ML estimates for real and hypothetical materials (not simulated directly):

[ML-HSE06 + SOC] InSb/CdSe on In0.1875Al0.8125Sb(001) (remark: this method failed a lab check): hole barrier from the first layer into the second = 1.51 eV
[ML-HSE06 + SOC] Zn₀.₄₃₇₅Cd₀.₅₆₂₅Se/In₀.₉₃₇₅Ga₀.₀₆₂₅As₀.₈₁₂₅P₀.₁₈₇₅ heterostructure, (001) orientation, at the in-plane lattice constant of InP (remark: this method failed a lab check): hole barrier from the first layer into the second = -0.84 eV
[ML-HSE06 + SOC] aluminum phosphide/In₀.₈₇₅Ga₀.₁₂₅As heterostructure, (001) orientation, at the in-plane lattice constant of GaAs (remark: this method failed a lab check): hole barrier from the first layer into the second = -1.18 eV
[ML-HSE06 + SOC] indium phosphide/In₀.₀₆₂₅Ga₀.₉₃₇₅As₀.₈₇₅P₀.₁₂₅ heterostructure, (110) orientation, at the in-plane lattice constant of Ge (remark: this method failed a lab check): hole barrier from the first layer into the second = -0.19 eV
[ML-HSE06 + SOC] MgSe₀.₈₁₂₅Te₀.₁₈₇₅/In₀.₈₇₅Ga₀.₁₂₅As₀.₅₆₂₅P₀.₄₃₇₅ heterostructure, (110) orientation, at the in-plane lattice constant of InP (remark: this method failed a lab check): hole barrier from the first layer into the second = -1.17 eV
[ML-HSE06 + SOC] In₀.₃₁₂₅Ga₀.₆₈₇₅As₀.₇₅Sb₀.₂₅/AlAs₀.₃₇₅Sb₀.₆₂₅ heterostructure, (001) orientation, at the in-plane lattice constant of InP (remark: this method failed a lab check): hole barrier from the first layer into the second = 0.17 eV
[ML-HSE06 + SOC] zinc selenide/aluminum arsenide heterostructure, (001) orientation, at the in-plane lattice constant of InP (remark: this method failed a lab check): hole barrier from the first layer into the second = -0.41 eV
[ML-HSE06 + SOC] In0.4375Ga0.5625Sb/In0.4375Al0.5625As on AlSb(001) (remark: this method failed a lab check): hole barrier from the first layer into the second = 0.75 eV
[ML-HSE06 + SOC] zinc selenide/GaAs₀.₈₁₂₅P₀.₁₈₇₅ heterostructure, (110) orientation, at the in-plane lattice constant of AlAs₀.₃₁₂₅P₀.₆₈₇₅ (remark: this method failed a lab check): hole barrier from the first layer into the second = -0.86 eV
[ML-HSE06 + SOC] In₀.₁₈₇₅Al₀.₆₈₇₅Ga₀.₁₂₅N/aluminum nitride heterostructure, (0001) orientation, at the in-plane lattice constant of Mg₀.₂₅Zn₀.₇₅O (remark: this method failed a lab check): hole barrier from the first layer into the second = 0.16 eV
[ML-HSE06 + SOC] Al₀.₀₆₂₅Ga₀.₉₃₇₅As/GaAs₀.₅₆₂₅P₀.₄₃₇₅ heterostructure, (001) orientation, at the in-plane lattice constant of GaAs (remark: this method failed a lab check): hole barrier from the first layer into the second = 0.09 eV
[ML-HSE06 + SOC] Al₀.₇₅Ga₀.₂₅As/Al₀.₂₅Ga₀.₇₅As₀.₅₆₂₅Sb₀.₄₃₇₅ heterostructure, (110) orientation, at the in-plane lattice constant of GaAs (remark: this method failed a lab check): hole barrier from the first layer into the second = -0.95 eV
[ML-HSE06 + SOC] Hg₀.₅₆₂₅Cd₀.₄₃₇₅Se/GaAs₀.₁₂₅Sb₀.₈₇₅ heterostructure, (110) orientation, at the in-plane lattice constant of GaSb (remark: this method failed a lab check): hole barrier from the first layer into the second = -0.89 eV
[ML-HSE06 + SOC] In₀.₅Al₀.₅As/aluminum antimonide heterostructure, (001) orientation, at the in-plane lattice constant of InAs (remark: this method failed a lab check): hole barrier from the first layer into the second = -0.37 eV
[ML-HSE06 + SOC] In₀.₉₃₇₅Ga₀.₀₆₂₅As/aluminum arsenide heterostructure, (110) orientation, at the in-plane lattice constant of InAs (remark: this method failed a lab check): hole barrier from the first layer into the second = 0.23 eV
[ML-HSE06 + SOC] Al₀.₃₇₅Ga₀.₆₂₅As/GaAs₀.₈₁₂₅P₀.₁₈₇₅ heterostructure, (110) orientation, at the in-plane lattice constant of Ge (remark: this method failed a lab check): hole barrier from the first layer into the second = -0.15 eV
[ML-HSE06 + SOC] In0.125Al0.5Ga0.375As/ZnS0.25Se0.75 on Ge(001) (remark: this method failed a lab check): hole barrier from the first layer into the second = 0.77 eV
[ML-HSE06 + SOC] In₀.₅Ga₀.₅As₀.₉₃₇₅Sb₀.₀₆₂₅/In₀.₈₁₂₅Al₀.₁₂₅Ga₀.₀₆₂₅As₀.₇₅Sb₀.₂₅ heterostructure, (001) orientation, at the in-plane lattice constant of GaSb (remark: this method failed a lab check): hole barrier from the first layer into the second = 0.04 eV
[ML-HSE06 + SOC] In₀.₄₃₇₅Ga₀.₅₆₂₅Sb/In₀.₃₁₂₅Al₀.₄₃₇₅Ga₀.₂₅Sb heterostructure, (001) orientation, at the in-plane lattice constant of GaSb (remark: this method failed a lab check): hole barrier from the first layer into the second = 0.22 eV
[ML-HSE06 + SOC] In₀.₃₁₂₅Al₀.₆₈₇₅As₀.₈₁₂₅Sb₀.₁₈₇₅/gallium arsenide heterostructure, (001) orientation, at the in-plane lattice constant of GaAs (remark: this method failed a lab check): hole barrier from the first layer into the second = 0.11 eV
[ML-HSE06 + SOC] Cd0.1875Mg0.8125S/Al0.5Ga0.5As0.8125P0.1875 on GaAs(001) (remark: this method failed a lab check): hole barrier from the first layer into the second = -2.04 eV
[ML-HSE06 + SOC] Si₀.₅₃₁₂₅Ge₀.₄₆₈₇₅/Si₀.₇₈₁₂₅Ge₀.₂₁₈₇₅ heterostructure, (001) orientation, at the in-plane lattice constant of Si (remark: this method failed a lab check): hole barrier from the first layer into the second = 0.26 eV
[ML-HSE06 + SOC] gallium arsenide/gallium arsenide heterostructure, (001) orientation, at the in-plane lattice constant of InP (remark: this method failed a lab check): hole barrier from the first layer into the second = 0.00 eV
[ML-HSE06 + SOC] Si₀.₁₈₇₅Ge₀.₈₁₂₅/Si₀.₄₀₆₂₅Ge₀.₅₉₃₇₅ heterostructure, (001) orientation, at the in-plane lattice constant of In₀.₂₅Al₀.₇₅As (remark: this method failed a lab check): hole barrier from the first layer into the second = 0.13 eV